Surrogate-model predictions

α-Al2O3 (space group R-3c), Be on the Al sublattice as a nearest neighbour of Zr occupying one Al site | estimated HSE06 | pair binding energy at total charge -1: 0.37 eV
LaAlO3 (space group R-3c), interstitial As atoms in the +5 charge state, rhombohedral | ML-estimated r2SCAN | migration barrier: 2.75 eV